Estimated by a model fitted to DFT

Task: estimate the ML-predicted r2SCAN+rVV10 result for Cu3TaSe4(110)/CaZrO3(100).
Answer: work of separation 0.92 J/m²

Task: estimate the ML-predicted r2SCAN+rVV10 result for PrOBr(001)/CuGaTe2(110).
Answer: work of separation 0.22 J/m²

Task: estimate the ML-predicted r2SCAN+rVV10 result for Mo3Ge(110)/Th(100).
Answer: work of separation 3.62 J/m²

Task: estimate the ML-predicted r2SCAN+rVV10 result for Cmcm ZrTe5(021) on Im-3m Nb(110).
Answer: work of separation 2.15 J/m²

Q: What does ML-predicted r2SCAN+rVV10 give for TiSi(001)/cubic ZrO2(111) (remark: this method failed a lab check: work of separation)?
A: The work of separation is 1.72 J/m².

Q: What does ML-predicted r2SCAN+rVV10 give for Nb2Se9(010)/InN(11-20)?
A: The work of separation is 1.01 J/m².

Task: estimate the ML-predicted r2SCAN+rVV10 result for R-3m Bi(0001) on P-31c Ti3O(0001).
Answer: work of separation 1.55 J/m²

Q: What does ML-predicted r2SCAN+rVV10 give for CoAl(110) on Pd2Si(10−11) (Fe2P structure) (remark: this method has passed no lab check, and failed one on pairs that react)?
A: The work of separation is 3.1 J/m².

Q: What does ML-predicted r2SCAN+rVV10 give for IrSi(011)/CaGeN2(100) (remark: this method failed a lab check: work of separation)?
A: The work of separation is 3.08 J/m².

Q: What does ML-predicted r2SCAN+rVV10 give for tetragonal MoO2(100)/orthorhombic BaTiO3(100) (remark: this method failed a lab check: work of separation)?
A: The work of separation is 1.03 J/m².

Q: What does ML-predicted r2SCAN+rVV10 give for Zr5Al3C(10-10)/MgAg(110)?
A: The work of separation is 2.58 J/m².

Task: estimate the ML-predicted r2SCAN+rVV10 result for HoTe(100)/Pd(100).
Answer: work of separation 2.98 J/m²

Task: estimate the ML-predicted r2SCAN+rVV10 result for Fd-3m ScNi2(111) on Pm-3n W(111).
Answer: work of separation 5.14 J/m²

Q: What does ML-predicted r2SCAN+rVV10 give for V2AlC(0001)/Mo3Ge(100)?
A: The work of separation is 4.94 J/m².

Task: estimate the ML-predicted r2SCAN+rVV10 result for Pd(111) on Ti-ended Ti5Si3(0001) (Mn5Si3 structure) (remark: this method has passed no lab check, and failed one on pairs that react).
Answer: work of separation 4.66 J/m²

Task: estimate the ML-predicted r2SCAN+rVV10 result for Sr(0001)/Nb3Ge(110).
Answer: work of separation 2.14 J/m²